glassy Te0.65Ti0.2La0.15O1.353N0.382
functional: ML-r2SCAN
remark: a learned potential made the glass
formation energy: -1.7 eV/atom

R3c BiFeO3(11-20) with a Fm-3m Pt(100) overlayer
functional: ML-r²SCAN+rVV10 with HSE06 band edges
remark: this method failed a lab check
electron barrier: 1.6 eV

PtAg5Zn6 in Immm, No. 71
functional: ML-r2SCAN
shear modulus: 29 GPa

glassy Hf52As22Se13Te13
functional: ML-r2SCAN
remark: a learned potential made the glass
static dielectric constant: 19

Pt3Sn(111)/rock salt-type LiF(110)
functional: ML-r²SCAN+rVV10
remark: this method failed a lab check
work of separation: 0.6 J/m²

ZnSe/MgSSe (6.25% Se) heterojunction, coherently strained to (001)-oriented GaP
functional: ML-HSE06+SOC
remark: this method failed a lab check
electron barrier from the first layer into the second: 0.3 eV

glassy Sr0.7Hf0.3O0.52N0.52
functional: ML-r²SCAN+rVV10
remark: a learned potential made the glass
formation energy: -2.2 eV/atom

ZnScCrS4 in Imma, No. 74
functional: ML-r2SCAN
remark: without LO-TO splitting
highest zone-center phonon: 384 cm-1

zinc aluminum telluride in I-4, No. 82
functional: ML-r²SCAN+rVV10
mean lattice thermal conductivity with one isotope of each element at 300 K by the Boltzmann equation in r2SCAN: 7 W/(m K)

sodium orthothioborate in Pnma, No. 62, As substitutional on B (As_B)
functional: ML-HSE06
remark: further charges may be stable
transition level above valence band (+1/0): 0.9 eV

glassy Y48Se34Rh18
functional: ML-r²SCAN with HSE06's shift
remark: a learned potential made the glass; this method failed a lab check
estimated Tauc gap: 2.4 eV

Ca15In4Co6C27N12 in P-1, No. 2
functional: ML-r2SCAN
shear modulus: 34 GPa

GaY2N3 in P63/mmc, No. 194
functional: ML-HSE06
estimated band gap: 2.4 eV

CuSb in P63/mmc, No. 194
functional: ML-r2SCAN
plasma energy in r2SCAN: 7.9 eV

Pr2TeSe2 in Immm, No. 71
functional: ML-r²SCAN+rVV10
formation energy: -2.0 eV/atom

MgZrCl6 in P-31c, No. 163
functional: ML-r²SCAN+rVV10
hole mass: 4 m_e

Ag2ZnGa in I422, No. 97
functional: ML-r2SCAN
estimated band gap: 0.0 eV

Cmc21 K2S3(100) covered by Fm-3m Xe(110)
functional: ML-r²SCAN+rVV10
remark: this method failed a lab check
work of separation: 0.1 J/m²

glassy 73.4SiO2–26.6Ta2O5 (mol%)
functional: ML-r2SCAN
remark: a learned potential made the glass
formation energy: -2.9 eV/atom

Na6Pb3P4S16(10-10) surface in R3m, No. 160, from the bulk band edges
functional: ML-HSE06
ionization potential: 5.9 eV

Zn0.3125Cd0.6875Se/InP0.8125Sb0.1875 on InP(001)
functional: ML-HSE06+SOC
remark: this method failed a lab check
electron barrier from the first layer into the second: 0.1 eV

V3CoN4 in P-6m2, No. 187
functional: ML-r2SCAN
resistivity at 300 K: 28 μΩ cm

CuPd(110) on LiAlO2(100) (γ-LiAlO2 structure)
functional: ML-r²SCAN+rVV10 with HSE06 band edges
electron barrier: 2.7 eV

Ti6Fe5 in Immm, No. 71
functional: ML-r2SCAN
plasma frequency: 3.8 eV

Mg6Sc7InAg2 in P4/mmm
functional: ML-r2SCAN
formation energy: -0.1 eV/atom

face-centered cubic silver, dilute Fe dopant
functional: ML-r2SCAN
heat of solution from its element: 1.2 eV

Rh(100)/phosphorene monolayer
functional: ML-r²SCAN+rVV10 with HSE06 band edges
remark: this method failed a lab check
electron barrier: 0.4 eV

BaCa6Mg2Ga6Ag2 in P-3m1, No. 164
functional: ML-r²SCAN, quasi-harmonic to first order
mean linear thermal expansion at 300 K by r2SCAN: 19 10⁻⁶/K

InGaAs (37.5% In)/AlSb heterojunction, coherently strained to (001)-oriented In0.125Ga0.875As
functional: ML-HSE06+SOC
remark: this method failed a lab check
hole barrier from the first layer into the second: -0.6 eV

LaPd5/InGaAs2(001) Schottky junction
functional: ML-r2SCAN
interface energy: -0.2 J/m²

WAlC in Cmcm, No. 63
functional: ML-r2SCAN
resistivity at 300 K: 26 μΩ cm

Pm-3m TiRu(110) on I-42d AgAlTe2(110)
functional: ML-r²SCAN+rVV10
remark: this method failed a lab check
work of separation: 2.1 J/m²